At the ML-r²SCAN+rVV10 level, PtTe<sub>2</sub>/BiOBr monolayer shows an energy per unit area to separate the interface into unrelaxed slabs of 0.2 J/m2.

At the ML-r²SCAN+rVV10 level, La<sub>5</sub>GeSb<sub>4</sub> (P-3m1) shows a ħω_p of 2.3 eV.

According to ML-r2SCAN meta-GGA, calcium hafnium nitride (CaHfN<sub>2</sub>) (I-42d) (remark: without LO-TO splitting) has a highest phonon wavenumber at q = 0 (without LO–TO splitting) of 733 cm⁻¹.

According to ML-r²SCAN with HSE06's shift, melt-quenched amorphous Na<sub>2</sub>O-Al<sub>2</sub>O<sub>3</sub>-P<sub>2</sub>O<sub>5</sub> (molar ratio 67:27:6) (remark: a learned potential made the glass; this method failed a lab check) has a predicted Tauc gap energy E<sub>T</sub> of 4.2 eV.

At the ML-r2SCAN meta-GGA level, Sb/Zr site exchange in Zr<sub>5</sub>Sb<sub>3</sub>As (P6<sub>3</sub>/mcm) (charge: 0) shows an antisite pair formation energy (nearby sites) of 3.4 eV.

At the ML-r²SCAN+rVV10 level, Cd<sub>2</sub>Zn<sub>2</sub>AsSe<sub>2</sub>Br (P-3m1) shows a bulk modulus B of 45 GPa.

At the ML-r²SCAN+rVV10, from the Fermi surface level, HfSiS (P4/nmm) shows a direction-averaged plasma frequency of 3.1 eV.

At the ML-r²SCAN+rVV10 level, the Sr-Cu-Bi-Rh compound Sr<sub>7</sub>Cu<sub>6</sub>Bi<sub>9</sub>Rh<sub>3</sub> (Pmn2<sub>1</sub>) shows a ΔE<sub>f</sub> of -0.6 eV per atom.

At the ML-r²SCANh level, Rb<sub>2</sub>GaSi<sub>2</sub>AgAs<sub>6</sub> (P1) shows a total (electronic + ionic) dielectric constant of 11.

At the ML-r2SCAN meta-GGA level, a (103)-oriented surface of Y-Pd-Au compound Y<sub>3</sub>PdAu<sub>2</sub> (P4/mmm) shows a surface energy per unit area of 1.1 J/m2.

At the ML-r²SCAN with hybrid band edges level, a-Y<sub>0.5</sub>Zr<sub>0.5</sub>O<sub>1.5</sub>N<sub>0.17</sub> in contact with Si (remark: a learned potential made the glass; this method failed a lab check) shows an electron barrier height of 1.3 eV.

According to ML-r²SCAN+rVV10, a film of Fe(110) on ZrC(110) (rock salt structure) (remark: this method failed a lab check) has a W<sub>sep</sub> of 4.4 J/m2.